Machine-learning estimates, not calculations

* Ca(111)–Si-terminated Mo₃Si(110) interface: estimated r2SCAN+rVV10 (remark: this method has passed no lab check, and failed one on pairs that react) work of separation 2.41 J/m^2
* rhombohedral IrF₃(01-12)/trigonal AlPO₄(10-10) interface: estimated r2SCAN+rVV10 work of separation 1.57 J/m^2
* hexagonal VP(10-10)/TaN(11-20) [P-62m] interface: estimated r2SCAN+rVV10 work of separation 1.7 J/m^2
* tetragonal Nb₄N₅(100)/tetragonal NbAs(101) interface: estimated r2SCAN+rVV10 work of separation 2 J/m^2
* Pbcn Mo2C(101) on I41/amd CaCrO4(100): estimated r2SCAN+rVV10 (remark: this method failed a lab check: work of separation) work of separation 2.24 J/m^2
* C2/m NbTe2(10-1) on P6/mmm La10Si8O3(10-10): estimated r2SCAN+rVV10 work of separation 1.09 J/m^2
* Fm-3m Co2FeAl(110) on Pnma ZrGe(110): estimated r2SCAN+rVV10 work of separation 2.9 J/m^2
* cubic PdAs₂(111)/tetragonal TiAl(101) interface: estimated r2SCAN+rVV10 work of separation 2.86 J/m^2
* orthorhombic SrSi₆N₈(010)/monoclinic Te₂O₅(100) interface: estimated r2SCAN+rVV10 work of separation 3.92 J/m^2
* Fm-3m Rh(100) on R3m MoS2(0001): estimated r2SCAN+rVV10 (remark: this method failed a lab check: work of separation) work of separation 1.99 J/m^2
* orthorhombic ZrGe₂(010)/cubic LaH₂(110) interface: estimated r2SCAN+rVV10 work of separation 2.1 J/m^2
* hexagonal HfB₂(11-20)/cubic TbHg(111) interface: estimated r2SCAN+rVV10 work of separation 3.23 J/m^2
* cubic La(110)/cubic ErSb(100) interface: estimated r2SCAN+rVV10 work of separation 1.59 J/m^2
* cubic BaSnO₃(100)/orthorhombic InOF(101) interface: estimated r2SCAN+rVV10 work of separation 1.17 J/m^2
* rhombohedral NiCl₂(0001)/cubic CaF₂(111) interface: estimated r2SCAN+rVV10 work of separation 0.23 J/m^2
* cubic Fe(110)/cubic PdAs₂(110) interface: estimated r2SCAN+rVV10 work of separation 2.82 J/m^2
* Au(001)–WSi-terminated W₅Si₃(110) interface: estimated r2SCAN+rVV10 (remark: this method has passed no lab check, and failed one on pairs that react) work of separation 3.41 J/m^2
* tetragonal SrGa₄(112)/hexagonal AlTi₄N₃(0001) interface: estimated r2SCAN+rVV10 work of separation 3.1 J/m^2
* monoclinic CuAl(001)/trigonal SrMg₂Bi₂(0001) interface: estimated r2SCAN+rVV10 (remark: this method failed a lab check: work of separation) work of separation 1.47 J/m^2
* hexagonal Cd(0001)/trigonal CaSb₂O₆(10-12) interface: estimated r2SCAN+rVV10 (remark: this method failed a lab check: work of separation) work of separation 0.98 J/m^2
* orthorhombic MoO₃(100)/tetragonal SrWO₄(112) interface: estimated r2SCAN+rVV10 work of separation 0.43 J/m^2
* cubic Pd(111)/hexagonal BeO(0001)B interface: estimated r2SCAN+rVV10 (remark: this method failed a lab check: work of separation) work of separation 1.39 J/m^2
* cubic MgAu(110)/rhombohedral BaSnF₆(11-20) interface: estimated r2SCAN+rVV10 (remark: this method failed a lab check: work of separation) work of separation 0.64 J/m^2
* cubic NbIr₃(110)/orthorhombic Sr₃P₄(010) interface: estimated r2SCAN+rVV10 (remark: this method failed a lab check: work of separation) work of separation 3.44 J/m^2
* monoclinic CoGe(001)/cubic Pd(100) interface: estimated r2SCAN+rVV10 work of separation 3.81 J/m^2
* tetragonal Ti₅Si₄(101)/cubic KBr(110) interface: estimated r2SCAN+rVV10 (remark: this method failed a lab check: work of separation) work of separation 0.68 J/m^2
* rhombohedral ZnPdF₆(0001)/hexagonal MoS₂(0001) interface: estimated r2SCAN+rVV10 work of separation 0.39 J/m^2
* Pnma TiB(101) on I4/mmm TaNi2(112): estimated r2SCAN+rVV10 work of separation 5.05 J/m^2
* hexagonal CrSi₂(10-10)/SnSe(010) [Cmcm] interface: estimated r2SCAN+rVV10 work of separation 1.58 J/m^2
* cubic HfMo₂(111)/hexagonal Tm(10-10) interface: estimated r2SCAN+rVV10 work of separation 3.74 J/m^2
* CoAl(110)–ZrN(110) interface: estimated r2SCAN+rVV10 (remark: this method has passed no lab check, and failed one on pairs that react) work of separation 3.23 J/m^2
* monoclinic Ni₃Sn₄(001)/cubic LaS(100) interface: estimated r2SCAN+rVV10 work of separation 1.66 J/m^2